Estimates for ideal, clean interfaces

1. Zr2InN(0001) [P63/mmc]/Fe2B(211) [I4/mcm] junction: ML-predicted r²SCAN+rVV10 work per unit area to separate the interface into two free surfaces 4.8 J/m^2
2. YGe3(001) [Cmcm]/NdMg2(111) [Fd-3m] junction: ML-predicted r²SCAN+rVV10 work per unit area to separate the interface into two free surfaces 2.1 J/m^2
3. Cu(111)/WSi2(101): ML-predicted r²SCAN+rVV10 (remark: this method has passed no lab check, and failed one on pairs that react) reversible work per unit area to separate the interface into two free surfaces 3.4 J/m^2
4. Cu3Al(100) [Pmmn]/RuO2(100) [P42/mnm] junction: ML-predicted r²SCAN+rVV10 work per unit area to separate the interface into two free surfaces 2.7 J/m^2
5. Cmc21 Ag2GeS3(100) on R-3m TlErS2(0001): ML-predicted r²SCAN+rVV10 work per unit area to separate the interface into two free surfaces 0.2 J/m^2
6. MoB2(10-14) [R-3m]/Li2Te(111) [Fm-3m] junction: ML-predicted r²SCAN+rVV10 (remark: this method failed a lab check: work of separation) work per unit area to separate the interface into two free surfaces 0.9 J/m^2
7. Rh(111)/PdSi(111): ML-predicted r²SCAN+rVV10 (remark: this method has passed no lab check, and failed one on pairs that react) reversible work per unit area to separate the interface into two free surfaces 4 J/m^2
8. Fe(110) on Ti-ended Ti5Si3(10−11) (Mn5Si3 structure): ML-predicted r²SCAN+rVV10 (remark: this method has passed no lab check, and failed one on pairs that react) reversible work per unit area to separate the interface into two free surfaces 4.3 J/m^2
9. LaNi2(110) [Fd-3m]/K3OI(110) [Pm-3m] junction: ML-predicted r²SCAN+rVV10 (remark: this method failed a lab check: work of separation) work per unit area to separate the interface into two free surfaces 1.1 J/m^2
10. P6/mmm SrAg5(10-10) on Fm-3m HoS(100): ML-predicted r²SCAN+rVV10 work per unit area to separate the interface into two free surfaces 1.3 J/m^2
11. Ti(10-10) [P63/mmc]/Li2CN2(101) [I4/mmm] junction: ML-predicted r²SCAN+rVV10 (remark: this method failed a lab check: work of separation) work per unit area to separate the interface into two free surfaces 1.2 J/m^2
12. ZrSi(010) [Cmcm]/Sb2Te(0001) [P-3m1] junction: ML-predicted r²SCAN+rVV10 work per unit area to separate the interface into two free surfaces 0.9 J/m^2
13. ZnSiN2(100) [Pna21]/Ca2Ge(011) [Pnma] junction: ML-predicted r²SCAN+rVV10 work per unit area to separate the interface into two free surfaces 1.9 J/m^2
14. Rh(001) on SrSnO3(001) (orthorhombic perovskite structure): ML-predicted r²SCAN+rVV10 (remark: this method failed a lab check: a work of adhesion's change between two substrates) reversible work per unit area to separate the interface into two free surfaces 2.3 J/m^2
15. TiAl(101)/MgAl2O4(001): ML-predicted r²SCAN+rVV10 (remark: this method failed a lab check: a work of adhesion's change between two substrates) reversible work per unit area to separate the interface into two free surfaces 0.8 J/m^2
16. P6/mmm YbSi2(11-20) on Pm-3m LaPb3(100): ML-predicted r²SCAN+rVV10 work per unit area to separate the interface into two free surfaces 1.3 J/m^2
17. Ru7B3(10-10) [P63mc]/ZrS(001) [P4/nmm] junction: ML-predicted r²SCAN+rVV10 work per unit area to separate the interface into two free surfaces 2.5 J/m^2
18. Im-3m K(110) on P63/mmc Dy(0001): ML-predicted r²SCAN+rVV10 work per unit area to separate the interface into two free surfaces 0.7 J/m^2
19. Fm-3m Cu(100) on C2/c BeP2(11-1): ML-predicted r²SCAN+rVV10 (remark: this method failed a lab check: work of separation) work per unit area to separate the interface into two free surfaces 1.9 J/m^2
20. ZrSi(001) [Cmcm]/Ta5Si3(110) [I4/mcm] junction: ML-predicted r²SCAN+rVV10 work per unit area to separate the interface into two free surfaces 4.3 J/m^2
21. Ag(111)/rutile-structured GeO2(100): ML-predicted r²SCAN+rVV10 (remark: this method failed a lab check: a work of adhesion's change between two substrates) reversible work per unit area to separate the interface into two free surfaces 0.6 J/m^2
22. I4/mmm In(101) on Fm-3m LaBi(100): ML-predicted r²SCAN+rVV10 work per unit area to separate the interface into two free surfaces 0.9 J/m^2
23. Im-3m Nb(110) on Pm-3m YAg(110): ML-predicted r²SCAN+rVV10 work per unit area to separate the interface into two free surfaces 2.7 J/m^2
24. NiS(10-11) [R3m]/Zr(10-10) [P63/mmc] junction: ML-predicted r²SCAN+rVV10 work per unit area to separate the interface into two free surfaces 4.3 J/m^2
25. ZrSi2(010) [Cmcm]/NbSe2(0001) [P63/mmc] junction: ML-predicted r²SCAN+rVV10 work per unit area to separate the interface into two free surfaces 2.2 J/m^2
26. GeF2(011) [P212121]/TlBiTe2(10-14) [R-3m] junction: ML-predicted r²SCAN+rVV10 work per unit area to separate the interface into two free surfaces 0.3 J/m^2
27. Rh(100) [Fm-3m]/Ag(100) [Fm-3m] junction: ML-predicted r²SCAN+rVV10 work per unit area to separate the interface into two free surfaces 3 J/m^2
28. NiAl(110) [Pm-3m]/Ga2Te5(121) [I4/m] junction: ML-predicted r²SCAN+rVV10 (remark: this method failed a lab check: work of separation) work per unit area to separate the interface into two free surfaces 1.3 J/m^2
29. C(100) [Fd-3m]/AgGaSe2(101) [I-42d] junction: ML-predicted r²SCAN+rVV10 work per unit area to separate the interface into two free surfaces 1.7 J/m^2
30. Cmcm Zr3AlN(001) on P6/mmm NbB2(10-11): ML-predicted r²SCAN+rVV10 work per unit area to separate the interface into two free surfaces 3.3 J/m^2
31. NbAs2(20-1) [C2/m]/AuBr(001) [P42/ncm] junction: ML-predicted r²SCAN+rVV10 (remark: this method failed a lab check: work of separation) work per unit area to separate the interface into two free surfaces 0.3 J/m^2
32. Pm-3m ZrRh3(111) on P63/mmc Ho(0001): ML-predicted r²SCAN+rVV10 work per unit area to separate the interface into two free surfaces 4 J/m^2